These calculated values have been blurred a little, so none is exact

Within approximate HSE06, one Sc atom in place of a host Zr atom paired with a single Si atom replacing Zr at nearest-neighbour distance in monoclinic ZrO2 in P21/c is found to have a binding energy (positive if they attract) (Sc_Zr(-1) + Si_Zr(+1) → Sc_Zr–Si_Zr(0)) of 0.51 eV. Within approximate HSE06, a nearest-neighbor pair of a missing O atom and N at an O site in hafnon (HfSiO4) (remark: the host may rearrange around N_O–v_O(+7); N_O–v_O(+7) may not be converged; N_O(+5) may not be converged; the host may rearrange around N_O(+5)) is found to have a binding energy (positive if they attract) (Fermi level at the valence band's top) of -2.27 eV. Within approximate r2SCAN, interstitial antimony diffusion in Si2N2O in Cmc21 (orthorhombic, charge +1) is found to have a rate-limiting migration barrier (along [0 0 1]) of 1.33 eV. Within approximate HSE06, N on O's site next to W on In's site in bixbyite In2O3 is found to have a fixed-charge binding energy for N_O(+1) + W_In(+3) → N_O–W_In(+4) of -0.43 eV. Within approximate HSE06, Fe on Al's site in wurtzite AlN is found to have a transition level for +1/0 relative to the VBM of 0.01 eV. Within approximate HSE06, a complex of the La-on-Zr substitution and one Ga atom in place of a host Hf atom at nearest-neighbour separation in Hf0.5Zr0.5O2 in hafnia's polar orthorhombic form, with Hf and Zr in alternate (001) planes (remark: the host may rearrange around Ga_Hf–La_Zr(0)) is found to have a 0/-2 level, VBM-referenced of 1.28 eV. Within approximate r2SCAN, interstitial Mg atoms in the +2 charge state in GaP in F-43m (zinc-blende) is found to have a long-range migration barrier (in all three dimensions) of 0.76 eV. A nearest-neighbor pair of a V_Al vacancy and fluorine at an oxygen site in α-Al2O3 was studied in approximate HSE06 (remark: v_Al can rearrange into a lower defect), where its energy lowering upon pairing, F_O(+1) + v_Al(-2) → F_O–v_Al(-1) equals 2.12 eV.